Task: estimate the ML-DFT-r2SCAN result for V₂Ni₂Pd₁₁Rh₅ [P-3m1, #164].
Answer: formation energy with spin-orbit coupling -0.1 eV/atom

Q: What does ML-r2SCAN+rVV10 give for AsTe2 [P21/c]?
A: The formation energy with spin-orbit coupling is 0.0 eV/atom.